formula; theory; remark; dens. [g/cm^3]
glassy Te-Ge-Se (16 at.% Ge and 3 at.% Se, balance Te); ML-r2SCAN+rVV10; a learned potential made the glass; 5.46
glassy hafnium niobium oxide (Hf0.96Nb0.04O2.02); ML-r2SCAN+rVV10; a learned potential made the glass; 9.34